None of the values below was calculated or measured; each is a machine-learned estimate of what the named method would yield. Some random noise has been added.

Note on the Sb(0001)-on-TiSi$_{2}$(111) (C54 type) interface carrying O at a coverage of 1 ML (remark: not checked against measurements): work of separation (relaxed, with the impurity staying on whichever surface gives the lower energy) with ML-estimated r²SCAN is about 0.1 J/m^2.
Property: relaxed separation work; system: the Cd(0001)-on-rhenium diboride-type ReB$_{2}$(10-10) interface carrying N impurities at 4.6e14 cm⁻² (remark: this method has passed no lab check, and failed one on pairs that react); ML-estimated r2SCAN+rVV10 value: about 1.5 J/m^2.
When rock salt-type NbN(001) covered first with 1.2e15 atoms/cm² of Mn and then with Au(111) (remark: this method has passed no lab check, and failed one on pairs that react) is treated with ML-estimated r2SCAN+rVV10, the interfacial work of separation is 4.03 J/m^2.
In the ML-estimated r²SCAN description of the Cr(110)/HfO$_{2}$(111) (baddeleyite type) interface after the addition of Mg at a dose of 4.1e14 cm^-2 (remark: not checked against measurements), the film-substrate work of separation (including relaxation, with the impurity remaining on the surface where it is more stable) is 0.83 J/m^2.
For the relaxed film-substrate work of separation of a film of Au(111) on B-type pentoxide-type Nb$_{2}$O$_{5}$(111) with S at 11.9 atoms per nm² at the interface (remark: this method failed a lab check: a work of adhesion's change between two substrates), ML-estimated r2SCAN+rVV10 yields 0.3 J/m^2.
